Machine-learning estimates, not calculations

* Nb₄N₅(100) covered by NbTe₄(100): estimated r2SCAN+rVV10 work of separation 1.11 J/m²
* TiS₃(101̄) covered by SrTl(110): estimated r2SCAN+rVV10 (remark: this method failed a lab check: work of separation) work of separation 1.41 J/m²
* Cmc21 BaZnF4(010) on R-3m Bi2Te3(0001): estimated r2SCAN+rVV10 work of separation 0.2 J/m²
* P-6m2 MoC(10-10) on Pm-3m YB6(110): estimated r2SCAN+rVV10 work of separation 4.45 J/m²
* FeP₂(001) covered by WN(101̄0): estimated r2SCAN+rVV10 (remark: this method failed a lab check: work of separation) work of separation 2.1 J/m²
* PtIn₂(110) covered by FePd(101): estimated r2SCAN+rVV10 work of separation 2.51 J/m²
* Fmmm Rb2P3(001) on P-3m1 CaMg2N2(0001): estimated r2SCAN+rVV10 work of separation 0.24 J/m²
* I-42d CuInS2(110) on I4/mcm TlInSe2(110): estimated r2SCAN+rVV10 work of separation 0.92 J/m²
* NbIr₃(110) covered by TiH₂(101): estimated r2SCAN+rVV10 work of separation 4.26 J/m²
* CaPdF₆(011̄2) covered by Cu₂SnTe₃(121): estimated r2SCAN+rVV10 (remark: this method failed a lab check: work of separation) work of separation 0.77 J/m²
* Hf₃Si₂(110) covered by Cu₆Sn₅(100): estimated r2SCAN+rVV10 work of separation 3.42 J/m²
* SrTe(100) covered by Nb₃B₄(101): estimated r2SCAN+rVV10 (remark: this method failed a lab check: work of separation) work of separation 1.23 J/m²
* Fm-3m Th(100) on Immm RbO(013): estimated r2SCAN+rVV10 (remark: this method failed a lab check: work of separation) work of separation 0.52 J/m²
* Sr₂GeSe₄(010) covered by TiNiSn(110): estimated r2SCAN+rVV10 work of separation 1.34 J/m²
* P4/nmm TmOI(001) on Pnnm FeP2(101): estimated r2SCAN+rVV10 work of separation 0.63 J/m²
* Pm-3m SrMg(110) on P63/mmc Cr2AlC(10-10): estimated r2SCAN+rVV10 work of separation 1.52 J/m²